Estimates, from a fitted model

compound | ML-estimated work function [eV]
Ho2V12Sn15, 4.58
TlBi0.28Sb0.72Te2, 4.77
Ba2K4Se2CuF6, 3.39